ML estimates for known or invented materials

With ML-r2SCAN, we obtain for Ag2InBS4 (I-4) an elastic shear modulus of 18.4 GPa.
With ML-r2SCAN, we obtain for (NO2)PtF6 (Fddd) an elastic shear modulus of 10.3 GPa.
With ML-r2SCAN, we obtain for ScMn8Ni3Pd4 (Fm-3m) an elastic shear modulus of 52 GPa.
Calculations on BaHf(AsO4)2 (C2/m) with ML-r2SCAN yield an elastic shear modulus of 33.8 GPa.
With ML-r2SCAN, we obtain for C14H12O3 (P-1) an elastic shear modulus of 5.0 GPa.
With ML-r2SCAN, we obtain for Sr3Ga4Sn2 (R3m) an elastic shear modulus of 32.9 GPa.
With ML-r2SCAN, we obtain for FrCo2O2 (Imma) an elastic shear modulus of 15.2 GPa.
With ML-r2SCAN+rVV10, we obtain for CuKCdAlSe4 (I-4) an elastic shear modulus of 14.1 GPa.
With ML-r2SCAN, we obtain for CdAlON (P4/m) an elastic shear modulus of 45.7 GPa.
Calculations on Si2Mg (C2/m) with ML-r2SCAN yield an elastic shear modulus of 33.8 GPa.
Calculations on Li2Si2O5 (LS2) (Pbcm) with ML-r2SCAN yield an elastic shear modulus of 44.0 GPa.
Calculations on CsSeOCl5 (P1) with ML-r2SCAN yield an elastic shear modulus of 3.73 GPa.